# Values estimated by a neural network for possibly hypothetical materials

[ML-r2SCAN+rVV10 with HSE06 band edges] Rb₂CdSn₂S₄ (rubidium cadmium tin sulfide) (space group #45), substitutional Li impurity at the Sn site (remark: further charges may be stable): (0/−) charge transition level above the VBM = 0.36 eV
[ML-HSE06 hybrid DFT] Ba2Ge (space group Pnma), K on Ba's site (remark: further charges may be stable): (0/−) charge transition level above the VBM = 0.00 eV
[ML-r2SCAN with HSE06 band edges] double perovskite Sr₂DyNbO₆, substitutional Rh impurity at the Nb site (remark: further charges may be stable; 4f levels left out): (0/−) charge transition level above the VBM = 1.78 eV
[ML-HSE06 hybrid DFT] Li3BS3 (space group Pnma), Cr on Li's site (remark: further charges may be stable): (0/−) charge transition level above the VBM = 3.82 eV
[ML-r2SCAN with HSE06 band edges] MgZnSi₂N₄ (space group #7), antisite Mg on the Zn sublattice (remark: further charges may be stable): (0/−) charge transition level above the VBM = 4.94 eV
[ML-HSE06 hybrid DFT] Ba₆SrZr(BO₃)₆ (space group #148), substitutional Li impurity at the Sr site (remark: further charges may be stable): (0/−) charge transition level above the VBM = 0.85 eV
[ML-r2SCAN+rVV10 with HSE06 band edges] platinum disulphide (space group #166), vacant Pt site (remark: further charges may be stable): (0/−) charge transition level above the VBM = 1.37 eV
[ML-r2SCAN with HSE06 band edges] BiAsSe₂S (space group #160), antisite S on the Bi sublattice (remark: further charges may be stable): (0/−) charge transition level above the VBM = 0.36 eV